ML-r2SCAN+rVV10 predicts that K (110)/LiYF4 (101) (scheelite type) (remark: this method failed a lab check) has a work of interfacial separation per unit area of 0.30 J/m2.

ML-r2SCAN with HSE06 band edges predicts that a missing Ba atom in trigonal Ba2OSe (P3121) (in the growth that favours it most) (remark: further charges may be stable) has a defect formation energy with EF halfway between the VBM and CBM of 1.46 eV.

ML-r2SCAN+D3 gives non-crystalline Ga19Ge16Se65 (at.%) (remark: a learned potential made the glass) an energy of formation of -0.36 eV/atom.

ML-r2SCAN+D3 gives non-crystalline As23Te77 (at.%) (remark: a learned potential made the glass) an energy of formation of 0.12 eV/atom.

ML-DD-RSH-CAM gives a Se-on-Sn antisite in tetragonal Sn5SeO4 (I-4m2) (remark: further charges may be stable) a (+1/0) donor level above the valence band of 0.37 eV.

ML-DFT-HSE06 gives rhombohedral Pb4Zr3PtO12 (R3m) a static relative permittivity of 70.

ML-DFT-r2SCAN predicts that monoclinic Mn4NiAl5 (C2/m) has a predicted Eg of 0.00 eV.

ML-r2SCAN+rVV10 with HSE06 band edges predicts that C2/m SrBi2O4 (100) covered by F-43m SiC (110) has a valence band lineup (SiC measured from SrBi2O4) of 1.34 eV.

ML-r2SCAN with HSE06 band edges gives Mg on Ga's site in GaN (F-43m) (remark: further charges may be stable) a (0/−1) acceptor level above the valence band of 0.31 eV.

ML-r2SCAN+rVV10 gives amorphous Ga92Zr8 oxide (remark: a learned potential made the glass) a Young's modulus E of 119 GPa.

ML-DFT (LDA) predicts that a neutral missing Ca atom in orthorhombic CaGa2 (Imma) (Ca-rich) has a ΔEf of 2.37 eV.

ML-DFT-r2SCAN predicts that triclinic In3Bi2N3O3 (P-1) has an electronic dielectric permittivity εel (r2SCAN meta-GGA) of 7.10.